Machine-learning estimates, not calculations

With ML-estimated HSE06, we obtain for the first-neighbour pair formed by a single O interstitial and F at an interstitial site in zinc-blende CdTe (F-43m) a binding energy (positive if they attract) (F_i(0) + O_i(0) → F_i–O_i(0)) of 0.43 eV.
With ML-predicted HSE06, we obtain for a complex of a missing oxygen atom and a lithium interstitial in hexagonal La2O3 (P-3m1) a binding energy associated with v_O(-2) + Li_i(0) → v_O–Li_i(-2) of 0.78 eV.
With ML-estimated HSE06, we obtain for Zr at a site normally held by Hf in the first coordination shell of the Hf monovacancy in HfZrO4 (Pc) (an ordered alloy) a binding energy when E_F lies at the host's own trapped hole's level of 0.11 eV.
Calculations on a complex of B on the Ga sublattice and a vacant Ga site at nearest-neighbour separation in zinc-blende GaP with ML-estimated HSE06 yield a binding energy (positive if they attract) (B_Ga(0) + v_Ga(-3) → B_Ga–v_Ga(-3)) of 0.08 eV.
Calculations on Ni substituting for Ga beside Mo in place of one Ga atom in β-Ga2O3 with ML-predicted HSE06 yield a fixed-charge binding energy (q = +1) of 0.82 eV.
Calculations on a nearest-neighbor pair of P on the N site and Hf on the Ga site in wurtzite GaN (P63mc) with ML-estimated HSE06 yield a binding energy for E_F pinned at the valence band's top of -0.38 eV.
With surrogate HSE06, we obtain for the Pd_Si-Fe_i pair in silicon a pair binding energy for a Fermi level at the valence band's top of 0.3 eV.
Calculations on a V_In vacancy beside Sb replacing an In atom in bixbyite In2O3 with estimated HSE06 yield a binding energy (positive if they attract) (Sb_In(+2) + v_In(0) → Sb_In–v_In(+2)) of 0.77 eV.
With estimated HSE06, we obtain for the nearest-neighbour configuration of the Cr_i defect and the Si_Zn substitutional defect in wurtzite ZnO a binding energy, neutral complex from neutral partners of 0.19 eV.
With ML-predicted HSE06, we obtain for Mg on Si's site next to interstitial Si in orthorhombic Si2N2O a binding energy (positive if they attract) (Mg_Si(0) + Si_i(+2) → Mg_Si–Si_i(+2)) of 2.93 eV.
Calculations on B on the Hf sublattice next to interstitial F in monoclinic HfO2 with ML-HSE06 yield an energy gain upon B_Hf(0) + F_i(0) → B_Hf–F_i(0) of 1.84 eV.
With estimated HSE06, we obtain for the Zn_Al substitutional defect as a nearest neighbour of substitutional Zr on the Al site in wurtzite AlN (P63mc) a binding energy with the Fermi level at mid-gap of 0.67 eV.
Calculations on Ta on Mo's site next to Ti on Mo's site in bulk 2H-MoS2 with estimated HSE06 yield a binding energy for all-neutral constituents of -0.04 eV.
With ML-predicted HSE06, we obtain for B on Ge's site next to interstitial Li in zinc-blende SiGe (an ordered alloy) a binding energy for all-neutral constituents of 1.39 eV.
Calculations on a pair made of the gallium vacancy and vanadium in an interstitial position in GaSb-I with estimated HSE yield a binding energy (positive if they attract) (v_Ga(-3) + vanadium_i(+1) → v_Ga–vanadium_i(-2)) of 1.23 eV.
With estimated HSE06, we obtain for a nearest-neighbor pair of interstitial iron and gallium at a magnesium site in rock-salt MgO a binding energy (positive if they attract) (Ga_Mg(0) + Fe_i(0) → Ga_Mg–Fe_i(0)) of 0.86 eV.
With ML-HSE06, we obtain for one As atom in place of a host Si atom as a nearest neighbour of substitutional S on the C site in 3C-SiC (F-43m) a defect-pair binding energy for As_Si(+1) + S_C(+2) + 2 e⁻ → As_Si–S_C(+1) of -0.1 eV.
Calculations on a complex of N on the O site and a C interstitial in θ-Al2O3 with ML-estimated HSE06 yield an energy gain upon N_O(-1) + C_i(0) → N_O–C_i(-1) of 0.84 eV.
With ML-HSE06, we obtain for interstitial Cl beside S in place of one C atom in diamond a binding energy (positive if they attract) (S_C(+1) + Cl_i(+1) → S_C–Cl_i(+2)) of -0.05 eV.
With ML-predicted HSE06, we obtain for tungsten on the zirconium site beside niobium replacing a zirconium atom in monoclinic ZrO2 a Fermi-level-dependent binding energy at mid-gap of -0.14 eV.
With ML-HSE06, we obtain for the Cl_O-Na_i complex in rutile GeO2 a binding energy (positive if they attract) (between neutral defects) of -0.23 eV.
Calculations on a single Sc atom replacing Ti immediately neighbouring the Ti monovacancy in anatase TiO2 with ML-HSE06 yield a binding energy for Sc_Ti(0) + v_Ti(0) → Sc_Ti–v_Ti(0) of 0.49 eV.
Calculations on a nearest-neighbor pair of C substituting for In and Ag substituting for In in CuAu-I ordered InGaAs2 (P-4m2) (an ordered alloy) with surrogate HSE06 yield a binding energy when E_F lies at the conduction band's bottom of 0.68 eV.
Calculations on one C atom in an interstitial position next to I substituting for N in hexagonal BN with estimated HSE06 yield a binding energy of the complex formed via I_N(0) + C_i(-2) → I_N–C_i(-2) of 2.54 eV.